Rough figures, taken from calculations and perturbed at random.

The short answer is that the approximate r2SCAN+rVV10 work per unit area to separate the interface into two free surfaces for CaMg2Sb2(0001) [P-3m1] grown on InSe(0001) [P-6m2] is about 0.28 J/m^2.
For Pm-3m HfRu(111) on P63/mmc Al5C3N(0001) (remark: this method failed a lab check: work of separation), the work per unit area to separate the interface into two free surfaces expected from approximate r2SCAN+rVV10 is about 2.34 J/m^2.
The work per unit area to separate the interface into two free surfaces obtained with approximate r2SCAN+rVV10 for P63/mmc PdTe(0001) on Fd-3m ZrMo2(111) is 3.42 J/m^2.
The approximate r2SCAN+rVV10 work per unit area to separate the interface into two free surfaces for Pnma SrRuO3(010) on Fm-3m Ba2MgWO6(100) (remark: this method failed a lab check: work of separation) is 3.52 J/m^2.
Within approximate r2SCAN+rVV10, the work per unit area to separate the interface into two free surfaces for Si2CN4(100) [Aea2] grown on Cu2ZnSiTe4(110) [I-42m] comes to 0.53 J/m^2.
What does approximate r2SCAN+rVV10 give for the work per unit area to separate the interface into two free surfaces of Sn(110) [I4_1/amd] grown on TiO(20-1) [C2/m]? about 1.49 J/m^2.
When ScAuSn(110) [F-43m] grown on Cu2SnS3(010) [Cc] is treated with approximate r2SCAN+rVV10, the work per unit area to separate the interface into two free surfaces is 1.60 J/m^2.
The value we adopt for the approximate r2SCAN+rVV10 reversible work per unit area to separate the interface into two free surfaces of CuAu(101)/MoO2(010) (tugarinovite type) is 0.62 J/m^2.
